Estimated by a model fitted to DFT

formula	functional	remark	result
P63/mmc Pt2Si3(0001) on P4/mcc TaTe4(100)	surrogate r²SCAN+rVV10	-	work per unit area to separate the interface into two free surfaces 1.02 J/m2
film of LaBi(100) on Re(0001)	surrogate r²SCAN+rVV10	-	work per unit area to separate the interface into two free surfaces 2.26 J/m2
film of Ti<sub>4</sub>O<sub>5</sub>(001) on Pd<sub>3</sub>S(110)	surrogate r²SCAN+rVV10	-	work per unit area to separate the interface into two free surfaces 2.34 J/m2
film of Hf<sub>2</sub>Ge(112) on ZrMo<sub>2</sub>(111)	surrogate r²SCAN+rVV10	-	work per unit area to separate the interface into two free surfaces 5.35 J/m2
film of PrH<sub>2</sub>(110) on Ag(111)	surrogate r²SCAN+rVV10	-	work per unit area to separate the interface into two free surfaces 1.39 J/m2
film of Ag<sub>2</sub>ZnSnS<sub>4</sub>(001) on CaI<sub>2</sub>(0001)	surrogate r²SCAN+rVV10	-	work per unit area to separate the interface into two free surfaces 0.28 J/m2
film of SrTiO<sub>3</sub>(100) on Pb<sub>2</sub>O<sub>3</sub>(10-1)	surrogate r²SCAN+rVV10	-	work per unit area to separate the interface into two free surfaces 1.11 J/m2
film of Ba<sub>3</sub>SnO(100) on CoPt(001)	surrogate r²SCAN+rVV10	-	work per unit area to separate the interface into two free surfaces 2.56 J/m2
tugarinovite-structured MoO<sub>2</sub>(100) with a Li(110) overlayer	surrogate r²SCAN+rVV10	this method has passed no lab check, and failed one on pairs that react	reversible work per unit area to separate the interface into two free surfaces 2.39 J/m2
film of ScB<sub>2</sub>(10-11) on CeO<sub>2</sub>(110)	surrogate r²SCAN+rVV10	this method failed a lab check: work of separation	work per unit area to separate the interface into two free surfaces 1.99 J/m2
film of BaAl<sub>2</sub>O<sub>4</sub>(0001) on NaI(100)	surrogate r²SCAN+rVV10	-	work per unit area to separate the interface into two free surfaces 0.7 J/m2
film of Mo<sub>2</sub>C(101) on NiSb(0001)	surrogate r²SCAN+rVV10	-	work per unit area to separate the interface into two free surfaces 4.1 J/m2
P63/mmc Mo2GaC(0001) on Pnma CaSnO3(001)	surrogate r²SCAN+rVV10	this method failed a lab check: work of separation	work per unit area to separate the interface into two free surfaces 3.26 J/m2
film of BiO<sub>2</sub>(100) on AlN(11-20)	surrogate r²SCAN+rVV10	-	work per unit area to separate the interface into two free surfaces 1.57 J/m2
film of Hf<sub>2</sub>Si(101) on Ca<sub>3</sub>Ti<sub>2</sub>O<sub>7</sub>(110)	surrogate r²SCAN+rVV10	this method failed a lab check: work of separation	work per unit area to separate the interface into two free surfaces 1.71 J/m2
film of CuAl(001) on body-centered cubic W(110)	surrogate r²SCAN+rVV10	-	work per unit area to separate the interface into two free surfaces 4.01 J/m2
film of Ti<sub>5</sub>Si<sub>3</sub>(0001) on Nd(0001)	surrogate r²SCAN+rVV10	-	work per unit area to separate the interface into two free surfaces 2.74 J/m2
Fm-3m Cu(111) on Pbcm CaNb2O4(011)	surrogate r²SCAN+rVV10	this method failed a lab check: work of separation	work per unit area to separate the interface into two free surfaces 1.72 J/m2
film of Pt<sub>3</sub>Si(10-1) on SmSF(001)	surrogate r²SCAN+rVV10	this method failed a lab check: work of separation	work per unit area to separate the interface into two free surfaces 1.18 J/m2
film of AuSn(10-10) on KNdS<sub>2</sub>(0001)	surrogate r²SCAN+rVV10	this method failed a lab check: work of separation	work per unit area to separate the interface into two free surfaces 0.44 J/m2
film of BaCu<sub>2</sub>O<sub>2</sub>(100) on BeTe(110)	surrogate r²SCAN+rVV10	-	work per unit area to separate the interface into two free surfaces 0.55 J/m2
film of Ge<sub>4</sub>As<sub>2</sub>Te<sub>7</sub>(0001) on Bi<sub>2</sub>O<sub>3</sub>(10-1)	surrogate r²SCAN+rVV10	-	work per unit area to separate the interface into two free surfaces 0.22 J/m2
film of NbRuSb(110) on LiI(100)	surrogate r²SCAN+rVV10	-	work per unit area to separate the interface into two free surfaces 0.77 J/m2
film of Pt<sub>3</sub>Ge(211) on Zn(10-10)	surrogate r²SCAN+rVV10	-	work per unit area to separate the interface into two free surfaces 2.68 J/m2
film of Sr(0001) on Ni<sub>3</sub>Si(111)	surrogate r²SCAN+rVV10	-	work per unit area to separate the interface into two free surfaces 2.33 J/m2
film of Pt<sub>3</sub>Ge(101) on W<sub>5</sub>Si<sub>3</sub>(101)	surrogate r²SCAN+rVV10	-	work per unit area to separate the interface into two free surfaces 3.77 J/m2
film of Ti<sub>5</sub>Te<sub>4</sub>(100) on CoSi<sub>2</sub>(110)	surrogate r²SCAN+rVV10	-	work per unit area to separate the interface into two free surfaces 1.24 J/m2
film of Mo<sub>2</sub>N(001) on zinc-blende BN(110)	surrogate r²SCAN+rVV10	this method failed a lab check: work of separation	work per unit area to separate the interface into two free surfaces 1.98 J/m2
R-3m RbNdO2(10-14) on F-43m ScAuSn(110)	surrogate r²SCAN+rVV10	-	work per unit area to separate the interface into two free surfaces 1.04 J/m2
P212121 ZnO2H2(001) on R-3c GaBO3(10-11)	surrogate r²SCAN+rVV10	-	work per unit area to separate the interface into two free surfaces 1.28 J/m2
Cd(0001) on Mo2B(101) (CuAl2 structure)	surrogate r²SCAN+rVV10	this method has passed no lab check, and failed one on pairs that react	reversible work per unit area to separate the interface into two free surfaces 2.4 J/m2
film of NdTe(100) on Sr<sub>2</sub>Ge(100)	surrogate r²SCAN+rVV10	this method failed a lab check: work of separation	work per unit area to separate the interface into two free surfaces 0.65 J/m2